# ML estimates (not calculations)

[ML-HSE06] yttrium arsenide YAs2 in I4122, O on the As site (remark: further charges may be stable): E(+/0) - E_VBM = 0.5 eV
[ML-HSE06] mercury beryllium telluride HgBeTe2 in I-42d, Hg antisite on the Te site (remark: further charges may be stable): E(+/0) - E_VBM = 0.8 eV
[ML-r2SCAN+rVV10 with HSE06 band edges] cesium selenide Cs2Se2 in P-62m, O on the Se site (remark: further charges may be stable): E(+/0) - E_VBM = 0.6 eV
[ML-HSE06] La2O2Te in I4/mmm, Zr on La's site (remark: further charges may be stable): E(+/0) - E_VBM = 1.9 eV